# Predictions of a model fitted to DFT for known or invented materials (not first-principles results)

With ML-r2SCAN+rVV10, we obtain for amorphous Na60Al40 oxide (remark: a learned potential made the glass) a formation energy of -2.58 eV per atom.

Calculations on 1L-Sb2Te3/HfN(100) with ML-r2SCAN+rVV10 with HSE06 band edges (remark: this method failed a lab check) yield an n-SBH of -0.41 eV.

Calculations on ScCrS3 (space group Pnma) with ML-r²SCAN yield a hole effective mass of 1.07 m0.

With ML-r²SCAN, we obtain for HfSn2O6 (space group Pbcn) an electron effective mass m* of 0.35 m0.

With ML-r2SCAN with hybrid band edges, we obtain for TaO1.82N0.45 deposited on GaSb (remark: a learned potential made the glass; this method failed a lab check) a ΔEc (Ta1O1.82N0.45 relative to GaSb) of 1.01 eV.

Calculations on a-Ti23.1Si11.4O59N6.6 with ML-r²SCAN (remark: a learned potential made the glass) yield a predicted band gap Eg including band-tail states of 2.38 eV.

Calculations on 1L-α-In2Se3 (tetrahedral In down)/graphite with ML-r2SCAN+rVV10 yield a rigid work of separation of 0.27 J m⁻².

Calculations on La5Y10Cu12Pd3 (space group P312) with ML-r²SCAN yield an electrical resistivity at 300 K of 111 micro-ohm cm.